Properties predicted by machine learning for possibly hypothetical materials:

With ML-r2SCAN+rVV10 with HSE06 band edges, we obtain for the tetragonal AlInP2(112) [zincblende (110)]/titanium dioxide (110) (P4_2/mnm) heterointerface a valence band lineup (AlInP2 measured from TiO2) of 2.23 eV. With ML-r2SCAN+rVV10 with HSE06 band edges, we obtain for P-4m2 Ga2AsP(100) [zincblende (110)] on Fd-3m MgRh2O4(110) a valence band lineup (Ga2AsP measured from MgRh2O4) of 1.09 eV. With ML-r2SCAN+rVV10 with HSE06 band edges, we obtain for the cubic Ca3BiN(100)/cubic rubidium auride (110) heterointerface, fit 2 a valence band lineup (Ca3BiN measured from RbAu) of 0.96 eV. Calculations on the orthorhombic Cd2GeAs4(100)/rhombohedral RbDyO2(0001) heterointerface with ML-r2SCAN+rVV10 with HSE06 band edges (remark: 4f levels left out) yield a valence band lineup (Cd2GeAs4 measured from RbDyO2) of 0.33 eV. Calculations on the titanium dioxide (100) (P4_2/mnm)/orthorhombic magnesium silicon nitride (100) heterointerface with ML-r2SCAN+rVV10 with HSE06 band edges yield a valence band lineup (TiO2 measured from MgSiN2) of -0.79 eV. With ML-r2SCAN+rVV10 with HSE06 band edges, we obtain for C2/c Y2SiO5(10-1) on R-3 ZnPdF6(0001) a valence band lineup (Y2SiO5 measured from ZnPdF6) of 2.19 eV. Calculations on the rhombohedral chromium tribromide (0001)/cubic carbon(111) heterointerface with ML-r2SCAN+rVV10 with HSE06 band edges yield a valence band lineup (CrBr3 measured from C) of 0.02 eV. Calculations on Pm-3m KTaO3(100) on Pmc21 InGaN2(100) [wurtzite (11-20)] with ML-r2SCAN+rVV10 with HSE06 band edges yield a valence band lineup (KTaO3 measured from InGaN2) of -2.35 eV. With ML-r2SCAN+rVV10 with HSE06 band edges, we obtain for P3121 Te(10-10) on Pnma LaGaO3(100) a valence band lineup (Te measured from LaGaO3) of 2.83 eV. With ML-r2SCAN+rVV10 with HSE06 band edges, we obtain for the rhombohedral nickel chloride (0001)/orthorhombic Sr3As4(010) heterointerface a valence band lineup (NiCl2 measured from Sr3As4) of -2.68 eV. Calculations on the tetragonal copper gallium telluride (110)/cubic barium zirconate (110) heterointerface with ML-r2SCAN+rVV10 with HSE06 band edges yield a valence band lineup (CuGaTe2 measured from BaZrO3) of 3.31 eV. With ML-r2SCAN+rVV10 with HSE06 band edges, we obtain for the orthorhombic potassium aurate (011)/orthorhombic RbO(011) heterointerface, fit 2 a valence band lineup (KAuO2 measured from RbO) of -1.60 eV.